Machine-learning estimates for real and hypothetical materials.

ML-r2SCAN+rVV10 run on film of Co(0001) on Re-terminated ReB2(0001) (remark: this method failed a lab check) finished: work of interfacial separation per unit area = 5.03 J m⁻²
ML-r2SCAN+rVV10 run on film of Rh(001) on N-terminated Ti3AlN(111) (remark: this method failed a lab check) finished: work of interfacial separation per unit area = 5.21 J m⁻²
ML-r2SCAN+rVV10 run on film of Nb(110) on Ti5Si3(10−10) (remark: this method failed a lab check) finished: work of interfacial separation per unit area = 4.26 J m⁻²
ML-r2SCAN+rVV10 run on film of CuAu(101) on Sr2TiO4(001) (remark: this method failed a lab check) finished: work of interfacial separation per unit area = 0.92 J m⁻²